{"compound": "ZnThP2", "space_group": "Cccm, #66", "method": "ML-r²SCAN shifted to the HSE06 gap", "ν_d": 9}
{"compound": "Cs2LiLaAt6", "space_group": "Fm-3m, #225", "method": "ML-r²SCAN shifted to the HSE06 gap + SOC", "ν_d": 11}
{"compound": "SrV2O3(AsO4)2", "space_group": "R-3m, #166", "method": "ML-r²SCAN shifted to the HSE06 gap", "ν_d": 18}
{"compound": "LiAcAs2O7", "space_group": "Cmm2, #35", "method": "ML-r²SCAN shifted to the HSE06 gap", "ν_d": 53}